| Formula | Symmetry | Theory | Cohesive energy [eV atom⁻¹] |
|---|---|---|---|
| Al$_{4}$Si$_{2}$Ag$_{4}$Ge$_{3}$Se$_{18}$ | C2/m, monoclinic | ML-DFT (r2SCAN) | 3.52 |